Surrogate-model predictions

Pd3Sn(100)/CuAl(10-1) interface by surrogate r2SCAN+rVV10 → work of separation 4 J/m²